Surrogate-model predictions

| compound | functional | separation work [J/m²] |
|---|---|---|
| P42/mnm TiO2(101) on P63/mmc BaNiO3(10-10) | ML-estimated r2SCAN+rVV10 | 0.8 |